Surrogate-model predictions

At the ML-estimated HSE level, a N atom occupying an O lattice site next to interstitial Na in monoclinic hafnia (remark: shallow levels aren't counted) shows a (3+/0) charge transition level below the CBM of 4.23 eV.